O incorporated on the As sublattice in Ta4Co5As5 (I-4) was studied in ML-hybrid DFT (HSE06) (remark: further charges may be stable), where its (0/+) donor level above the valence band equals 0.7 eV. Fe incorporated on the S sublattice in LiBaPuS3 (Cmcm) was studied in ML-r²SCAN+rVV10 with HSE06 band edges (remark: further charges may be stable), where its (0/+) donor level above the valence band equals 1.0 eV. A Ca vacancy in CaAl2As2 (P63/mmc) was studied in ML-hybrid DFT (HSE06) (remark: further charges may be stable), where its (0/+) donor level above the valence band equals 0.0 eV. Al incorporated on the H sublattice in C12H15N3O4 (P1) was studied in ML-hybrid DFT (HSE06) (remark: further charges may be stable), where its (0/+) donor level above the valence band equals 1.7 eV. Nd incorporated on the Ba sublattice in Ba4MgSi2N6 (Fddd) was studied in ML-hybrid DFT (HSE06) (remark: further charges may be stable; 4f levels left out), where its (0/+) donor level above the valence band equals 2.5 eV. Within ML-r²SCAN with HSE06 band edges, Al incorporated on the Zn sublattice in stannite CuZn2InSe4 (remark: further charges may be stable) is found to have a (0/+) donor level above the valence band of 1.4 eV. Within ML-r²SCAN with HSE06 band edges, the O self-interstitial in Ga2C2O7 (P21/c) (remark: further charges may be stable) is found to have a (0/+) donor level above the valence band of 1.3 eV. Within ML-DD-RSH-CAM, an interstitial Li atom in Cs2UO2(P2O7) (Pmmn) (remark: further charges may be stable) is found to have a (0/+) donor level above the valence band of 4.9 eV. Al incorporated on the Ge sublattice in Cu2CdGeTe4 (I-42m) was studied in ML-r²SCAN+rVV10 with HSE06 band edges (remark: further charges may be stable), where its (0/+) donor level above the valence band equals 0.0 eV. A Po vacancy in CaY2Po4 (P2/c) was studied in ML-r²SCAN+rVV10 with HSE06 band edges (remark: further charges may be stable), where its (0/+) donor level above the valence band equals 1.0 eV. Within ML-hybrid DFT (HSE06), Cl on Se's site in Cu3VSe4 (P-43m) (remark: further charges may be stable) is found to have a (0/+) donor level above the valence band of 0.3 eV. The O self-interstitial in PtSeO3 (C2/m) was studied in ML-r²SCAN+rVV10 with HSE06 band edges (remark: further charges may be stable), where its (0/+) donor level above the valence band equals 0.4 eV. Within ML-hybrid DFT (HSE06), Cl incorporated on the F sublattice in barium magnesium fluoride (BaMgF4) (Cmc21) (remark: further charges may be stable) is found to have a (0/+) donor level above the valence band of 1.8 eV. Within ML-r²SCAN with HSE06 band edges, Si on Ga's site in GaN (P63mc) (remark: further charges may be stable) is found to have a (0/+) donor level above the valence band of 3.2 eV. Within ML-r²SCAN with HSE06 band edges, In incorporated on the Cd sublattice in CdZnGe2P4 (I-4) (remark: further charges may be stable) is found to have a (0/+) donor level above the valence band of 1.8 eV. F incorporated on the O sublattice in Ba2Sc2(B2O5)(BO3)2 (C2/c) was studied in ML-r²SCAN with HSE06 band edges (remark: further charges may be stable), where its (0/+) donor level above the valence band equals 4.4 eV.